* Y2AsO5 (No. 15): ML-r²SCAN+U and HSE06 ε(0) 11.9